ML-r2SCAN+rVV10 predicts that HfSc₂Cu₈I₄O₇ in Pccm has a bulk modulus K of 51.8 GPa.

ML-DFT-r2SCAN predicts that SrY₂Zr₃Ga₉(131) surface in Cmcm has a work function Φ of 3.84 eV.

ML-DFT-HSE06 gives Rb₃Sc₃HfSe₈ in R3̄m an estimated band gap Eg of 2.02 eV.

ML-DFT-r2SCAN gives ordered Zn₀.₂₅Hg₀.₇₅Te(100) surface in P4̄3m an E_vac − E_VBM of 5.20 eV.

ML-DFT-r2SCAN gives ScSiAs₃ in Pnma a heat of formation of -0.57 eV/atom.

ML-DFT-r2SCAN gives a neutral missing Cu atom in CuIn₃Si₆ in R3̄ (Cu-rich) an E_f of 1.12 eV.

ML-r2SCAN+rVV10 predicts that Sr₃CaAl₆Sb₆ in Pmmm has a bulk modulus K of 45.1 GPa.

ML-SCAN predicts that Mn₂Fe₃GeB₂ in P6̄2m has a heat of formation of -0.20 eV/atom.

ML-DFT-r2SCAN gives YMn₆Sn₆ in P6/mmm an unscreened plasma frequency of 3.27 eV.

ML-DFT-r2SCAN gives an AuPt/HfO₂ stack (remark: a learned potential made the glass) an unrelaxed W_sep of 1.02 J/m^2.

ML-r2SCAN+rVV10 predicts that non-crystalline Al₂O₃–SiO₂–La₂O₃ (36.9 mol% Al₂O₃, 58.2 mol% SiO₂, 5 mol% La₂O₃) (remark: a learned potential made the glass) has a formation energy per atom (E_form) of -3.14 eV/atom.

ML-r2SCAN, quasi-harmonic to first order predicts that K₄MgP₁₄ in P1̄ has a r²SCAN orientation-averaged coefficient of linear thermal expansion at room temperature of 27.5 10⁻⁶/K.

ML-DFT-r2SCAN predicts that As₂Te₃ in Cm (remark: without LO-TO splitting) has a highest optical phonon frequency at Γ of 208 1/cm.

ML-DFT-r2SCAN gives CaMg₂B₃₀C₆As₂₄ in P3̄ a bulk modulus K of 97 GPa.

ML-HSE06+SOC gives the In₀.₃₁₂₅Ga₀.₆₈₇₅As/GaAs₀.₈₇₅P₀.₁₂₅ heterojunction on In₀.₄₃₇₅Al₀.₅₆₂₅As(001) (remark: this method failed a lab check) a valence-band edge of In₀.₃₁₂₅Ga₀.₆₈₇₅As above that of GaAs₀.₈₇₅P₀.₁₂₅ of -0.08 eV.

ML-DFT-r2SCAN predicts that RaIn₄S₇ in P3₁ has a shear modulus of 12.6 GPa.

ML-DFT-r2SCAN gives a dilute Si solute in Ir in Fm-3m a ΔH_sol (elemental solute reference) of -0.43 eV.

an ML model of a dielectric-dependent hybrid+SOC predicts that the KNbO₃/Y₀.₅Bi₀.₅ScO₃ heterojunction on KTaO₃(001) (remark: this method failed a lab check) has a valence-band edge of KNbO₃ above that of Y₀.₅Bi₀.₅ScO₃ of -0.77 eV.

ML-r2SCAN+rVV10 gives VTc(110)/rhombohedral Al₂O₃(0001) (remark: this method failed a lab check) a work of separation per unit area of 1.69 J/m^2.

ML-DFT-r2SCAN predicts that V₃Si on AlGaN₂(0001) has a specific interface energy γi of 0.84 J/m^2.

ML-r2SCAN with hybrid band edges predicts that a film of Mg₀.₈Pr₀.₂O₁.₁ on monolayer WSe₂ (remark: a learned potential made the glass; this method failed a lab check; 4f levels left out) has a conduction band offset (CBO, Mg₀.₈Pr₀.₂O₁.₁ minus WSe₂) of 2.60 eV.

ML-DFT-r2SCAN predicts that Ti23Se12 in C2/m has a shear modulus of 57 GPa.

ML-DFT-r2SCAN gives Fe₆SO₁₂ in C2/m an isotopically pure average lattice thermal conductivity at room temperature (r2SCAN, BTE) of 5.5 W/(m K).

ML-DFT-r2SCAN predicts that Cu₂(PSe₄)F in C2/c has an effective mass of holes of 1.63 m0.